Estimated by a model fitted to DFT

At the estimated r2SCAN+rVV10 level, the SrSn (010) (Cmcm)/TiGa₃ (101) (I4/mmm) interface shows a separation work of 1.24 J/m^2.
At the estimated r2SCAN+rVV10 level, P4/mmm TiAl(001) on I-42m Cu2CdGeTe4(103) (remark: this method failed a lab check: work of separation) shows a separation work of 3.29 J/m^2.
At the estimated r2SCAN+rVV10 level, the Bi₂Ir₂O₇ (110) (Fd3̄m)/ScB₁₂ (110) (Fm3̄m) interface shows a separation work of 3.5 J/m^2.
According to estimated r2SCAN+rVV10, the Pt₂Te₃ (0001) (R3̄m)/Ir₂Si (001) (Pnma) interface has a separation work of 1.42 J/m^2.